Surrogate-model predictions

| compound | method | remark | work of separation [J/m²] |
|---|---|---|---|
| Fm-3m MnS(100) on P-1 HfZrO4(001) [baddeleyite (001)] | surrogate r2SCAN+rVV10 | - | 1.57 |
| P6_3/mmc PdTe(0001) covered by Pm-3m LaPb3(111) | surrogate r2SCAN+rVV10 | - | 1.85 |
| P-3m1 TiTe2(0001) on P6/mmm YCu5(0001) | surrogate r2SCAN+rVV10 | - | 1.48 |
| P6_222 NbGe2(10-10) covered by Pm-3m FeCo(110) | surrogate r2SCAN+rVV10 | - | 3.43 |
| Fd-3m YNi2(110) covered by P6_3/mmc Ru(0001) | surrogate r2SCAN+rVV10 | - | 4.23 |
| Imma Zn2SnO4(101) [spinel (111)] covered by P6_3/mmc Be(0001) | surrogate r2SCAN+rVV10 | this method failed a lab check: work of separation | 2.39 |
| Fm-3m ThN(111) covered by Pm-3m TbHg(110) | surrogate r2SCAN+rVV10 | - | 2.43 |
| P-6m2 MoC(10-10) on Pm-3m Na3OCl(100) | surrogate r2SCAN+rVV10 | this method failed a lab check: work of separation | 1.61 |